Rough figures, taken from calculations and perturbed at random

With approximate HSE06, we obtain for Y substituting for Zr immediately neighbouring Y occupying one Hf site in HfZrO4 (Pc) (an ordered alloy) (remark: the host may rearrange around Y_Hf–Y_Zr(+1)) a transition level above valence band (+1/0) of 0.9 eV. With approximate HSE06, we obtain for Nb on Zr's site next to interstitial O in monoclinic ZrO2 (remark: Nb_Zr–O_i(+1) is lower with its parts further apart) a transition level above valence band (+2/+1) of 1.04 eV. With approximate HSE06, we obtain for Fe on Ga's site next to Mg on Ga's site in beta-Ga2O3 a 0/-1 level, VBM-referenced of 1.41 eV. Calculations on Li on the Al site beside C in place of one N atom in wurtzite AlN with approximate HSE06 (remark: C_N–Li_Al can rearrange into a lower defect) yield a -1/-2 charge-state transition energy above the VBM of 2.29 eV. Calculations on a complex of substitutional F on the O sublattice and a Zr_Hf substitution in monoclinic HfO2 (P21/c) with approximate HSE06 yield a ε(+1/0) referenced to the valence band edge of 5.1 eV. Calculations on C in place of one Al atom next to C on the O site in α-Al2O3 with approximate HSE06 (remark: the host may rearrange around C_Al–C_O(+4); a level of C_Al–C_O may be missing) yield a ε(+4/+3) referenced to the valence band edge of 1.88 eV. Calculations on a complex of a C_B substitution and a Mg atom occupying a B site in cubic BN with approximate HSE06 yield a location of ε(0/-2) above the valence band edge of 5.95 eV. Calculations on F on O's site next to Y on Hf's site in hafnon (HfSiO4) with approximate HSE06 yield a thermodynamic +1/0 level above the valence band of -0.13 eV.